Estimates for ideal, clean interfaces

| Formula | Theory | Remark | Ideal work of separation (W_sep) [J m⁻²] |
|---|---|---|---|
| hexagonal ZrB2 (10-11)/tetragonal Cu2CdGeTe4 (001) interface | surrogate r2SCAN+rVV10 | this method failed a lab check: work of separation | 1.6 |
| trigonal MgI2 (01-11)/cubic KMgF3 (100) interface | surrogate r2SCAN+rVV10 | - | 0.4 |
| tetragonal NbRu (101)/tetragonal RbN3 (001) interface | surrogate r2SCAN+rVV10 | this method failed a lab check: work of separation | 1.9 |
| I41/amd Mo2N(001) on P42/mnm GeO2(100) | surrogate r2SCAN+rVV10 | this method failed a lab check: work of separation | 2.2 |
| cubic CdS (100)/tetragonal PbClF (001) interface | surrogate r2SCAN+rVV10 | - | 0.5 |
| tetragonal AgLaOS (102)/orthorhombic AgCuS (010) interface | surrogate r2SCAN+rVV10 | - | 0.6 |
| tetragonal CuAu (110)/cubic CaO (100) interface | surrogate r2SCAN+rVV10 | this method failed a lab check: work of separation | 0.9 |
| cubic RuAl (110)/hexagonal Tl (10-11) interface | surrogate r2SCAN+rVV10 | - | 2.1 |